ML estimates for materials that may not exist

## cubic Y7NbN8 in Fm-3m, (110) facet
ML-r2SCAN results
work function: 2.3 eV

## Sc3CoC4/silicon(110) Schottky junction
ML-r2SCAN with HSE06 band edges results
remark: this method failed a lab check
n-type SBH: 0.4 eV